Surrogate-model predictions for real and hypothetical materials (not simulated directly).

Sc8GeAs5 in P3, trigonal by ML-DFT (r2SCAN) => E_f -1.32 eV atom⁻¹